A fitted model's guesses for possibly hypothetical materials (not calculations)

Calculations on the (010) surface plane of SbP9 (P21/m) with ML-r2SCAN meta-GGA yield an ionization energy of 5.5 eV. With ML-r2SCAN meta-GGA, we obtain for the (110) surface plane of YBiCu2O2S2 (P4mm) an ionization energy of 4.1 eV. Calculations on the (001) surface plane of NdCuOTe (P4/nmm) with ML-r2SCAN meta-GGA (remark: 4f levels left out) yield an ionization energy of 5.1 eV. Calculations on the (-111) surface of C6H4CuN5 (P-1) with ML-r²SCAN+rVV10 yield an ionization energy of 5.2 eV. With ML-r²SCAN+U, we obtain for the (110) surface plane of Na2MnF4 (P4122) an ionization energy of 4.9 eV. With ML-r²SCAN+rVV10, we obtain for the (01-11) surface plane of Rb2TeS3 (P-3) an ionization energy of 4.9 eV. With ML-r²SCAN+rVV10, we obtain for the (101) surface plane of BaAl2GaFe2N5 (Cmmm) an ionization energy of 3.1 eV. With ML-r2SCAN meta-GGA, we obtain for the (10-14) surface plane of Nd2CrO6 (P-3c1) (remark: 4f levels left out) an ionization energy of 6.4 eV. With ML-r²SCAN+rVV10, we obtain for the (100) surface of K2ScBiP4S12 (I-4) an ionization energy of 6.2 eV. Calculations on the (-131) surface plane of CsNaHfTe3 (P1) with ML-r2SCAN meta-GGA yield an ionization energy of 4.3 eV. Calculations on the (0001) surface plane of AgCoSe2 (R3m) with ML-r²SCAN+rVV10 yield an ionization energy of 4.2 eV. With ML-r2SCAN meta-GGA, we obtain for the (010) surface plane of Cs2GeP2 (Ibam) an ionization energy of 2.3 eV. Calculations on the (110) surface plane of Rb2SrO2 (I4/mmm) with ML-r²SCAN+D4 yield an ionization energy of 2.6 eV. With ML-r2SCAN meta-GGA, we obtain for the (110) surface plane of TlF3 (C2/m) an ionization energy of 9.9 eV. Calculations on the (101) surface of ZrO(SO4) (Pnma) with ML-r2SCAN meta-GGA yield an ionization energy of 8.1 eV. Calculations on the (010) surface plane of Ag2Hg2BV3O12 (Cc) with ML-r2SCAN meta-GGA yield an ionization energy of 6.6 eV. With ML-GGA-PBEsol, we obtain for the (210) surface plane of CaGa2H2O5 (Pnnm) an ionization energy of 6.2 eV. With ML-r²SCAN+rVV10, we obtain for the (110) surface plane of CuCd2InSe4 (I-42m) an ionization energy of 5.3 eV. Calculations on the (101) surface plane of Sc2Sn(BO3)2F2 (I41/amd) with ML-r2SCAN meta-GGA yield an ionization energy of 6.2 eV. With ML-r2SCAN meta-GGA, we obtain for the (201) surface plane of Ce6Al2W3N16 (Cm) an ionization energy of 4.9 eV. With ML-r2SCAN meta-GGA, we obtain for the (2-1-14) surface plane of Ag3Mg2AsO6 (P3112) an ionization energy of 5.3 eV. With ML-r2SCAN meta-GGA, we obtain for the (001) surface plane of SrFeF5 (P212121) an ionization energy of 7.5 eV. Calculations on the (100) surface plane of SrSe (Fm-3m) with ML-r2SCAN meta-GGA yield an ionization energy of 4.8 eV. Calculations on the (010) surface of LaBO3 (C2/c) with ML-r2SCAN meta-GGA yield an ionization energy of 6.0 eV.